Surrogate-model predictions for possibly hypothetical materials.

[ML-r²SCAN] ZrCrNb14 (space group Cmmm): lowest bare plasma energy over all polarisations = 4.68 eV
[ML-r²SCAN] monoclinic BPd3Pt (space group #12): lowest bare plasma energy over all polarisations = 5.04 eV
[ML-r²SCAN] tetragonal CaCoN2Rh (space group #119): lowest bare plasma energy over all polarisations = 2.09 eV
[ML-r²SCAN] Sr2Zn3 (space group Immm): lowest bare plasma energy over all polarisations = 3.05 eV
[ML-r²SCAN] tetragonal BiInIr5 (space group #123): lowest bare plasma energy over all polarisations = 3.46 eV
[ML-r²SCAN] tetragonal Ag3Al4AuLa2 (space group #115): lowest bare plasma energy over all polarisations = 3.88 eV
[ML-r²SCAN] tetragonal Au4Ir2Zr (space group #139): lowest bare plasma energy over all polarisations = 3.14 eV
[ML-r²SCAN] IrZn4Ga (space group I4/mcm): lowest bare plasma energy over all polarisations = 4.21 eV
[ML-r²SCAN] tetragonal Co2RhZn (space group #123): lowest bare plasma energy over all polarisations = 5.13 eV
[ML-r²SCAN] Sr3Al2Ga4Au30 (space group P2): lowest bare plasma energy over all polarisations = 3.52 eV
[ML-r²SCAN] hexagonal CSiTi2 (space group #194): lowest bare plasma energy over all polarisations = 4.09 eV
[ML-r²SCAN] orthorhombic In2Pd4Si4Zr (space group #71): lowest bare plasma energy over all polarisations = 3.13 eV
[ML-r²SCAN+rVV10] tetragonal La35Ru8Te32Y5 (space group #81): lowest bare plasma energy over all polarisations = 1.26 eV
[ML-r²SCAN] Pd6Cu5Sn (space group Cmmm): lowest bare plasma energy over all polarisations = 4.92 eV
[ML-r²SCAN] tetragonal Ca6InZn (space group #123): lowest bare plasma energy over all polarisations = 3.11 eV
[ML-r²SCAN] rhombohedral SnY4Zn3 (space group #166): lowest bare plasma energy over all polarisations = 2.65 eV
[ML-r²SCAN] orthorhombic Hf3N8NbSc4 (space group #38): lowest bare plasma energy over all polarisations = 3.13 eV
[ML-r²SCAN] BaIr2Ge2 (space group I4/mmm): lowest bare plasma energy over all polarisations = 2.86 eV
[ML-r²SCAN] Th2ScFe3P12 (space group I4/mcm): lowest bare plasma energy over all polarisations = 1.28 eV
[ML-r²SCAN] rhombohedral Al3CuRh4 (space group #166): lowest bare plasma energy over all polarisations = 4.78 eV
[ML-r²SCAN] tetragonal Ni15PSn4 (space group #123): lowest bare plasma energy over all polarisations = 1.49 eV
[ML-r²SCAN] orthorhombic Pt8Sb (space group #71): lowest bare plasma energy over all polarisations = 4.20 eV
[ML-r²SCAN] hexagonal Au7Mg12Sr2 (space group #174): lowest bare plasma energy over all polarisations = 3.86 eV
[ML-r²SCAN] orthorhombic Ga2In2Ru (space group #71): lowest bare plasma energy over all polarisations = 4.17 eV